Surrogate-model predictions for known or invented materials (not calculations):

ScAlBi25MoSe6O38 (Pm)
functional: ML-r2SCAN
m_h*: 8.2 m₀